Estimated by a model fitted to DFT

rhombohedral RbYS2(10-14) with a monoclinic TiO(001) overlayer by surrogate r²SCAN+rVV10 (remark: this method failed a lab check: work of separation) -> ideal work of separation (W_sep) 1.3 J/m^2
TiN(001) on YVO4(110) (zircon structure) by surrogate r²SCAN+rVV10 (remark: this method failed a lab check: a work of adhesion's change between two substrates) -> separation work 1 J/m^2
orthorhombic AlInN2(100) [wurtzite (11-20)] with a cubic LaPt2(100) overlayer by surrogate r²SCAN+rVV10 (remark: this method failed a lab check: work of separation) -> ideal work of separation (W_sep) 2.6 J/m^2
CoO-terminated PtCoO2(01−11)–Rh(001) interface by surrogate r²SCAN+rVV10 (remark: this method has passed no lab check, and failed one on pairs that react) -> separation work 3 J/m^2
perovskite Ti3AlC(111) with a fcc Rh(100) overlayer by surrogate r²SCAN+rVV10 -> ideal work of separation (W_sep) 6.1 J/m^2
cubic C(110) with a tetragonal Ti5Te4(100) overlayer by surrogate r²SCAN+rVV10 (remark: this method failed a lab check: work of separation) -> ideal work of separation (W_sep) 1.9 J/m^2
P-6m2 NbN(10-11) on I4/mmm NbGa3(001) by surrogate r²SCAN+rVV10 -> ideal work of separation (W_sep) 3.5 J/m^2
Pu2C3-type Y2C3(110) with an antiperovskite Ti3AlN(110) overlayer by surrogate r²SCAN+rVV10 -> ideal work of separation (W_sep) 4.1 J/m^2
C15 LuIr2(111) with an orthorhombic Mo2C(010) overlayer by surrogate r²SCAN+rVV10 -> ideal work of separation (W_sep) 4.6 J/m^2
tetragonal CuInS2(110) with a cubic SrTl(110) overlayer by surrogate r²SCAN+rVV10 (remark: this method failed a lab check: work of separation) -> ideal work of separation (W_sep) 1.6 J/m^2
rhombohedral LaCuO2(01-12) with a tetragonal ZnSnAs2(100) overlayer by surrogate r²SCAN+rVV10 -> ideal work of separation (W_sep) 0.8 J/m^2
B2 YAg(110) with a 413 MAX phase AlTi4N3(0001) overlayer by surrogate r²SCAN+rVV10 -> ideal work of separation (W_sep) 3 J/m^2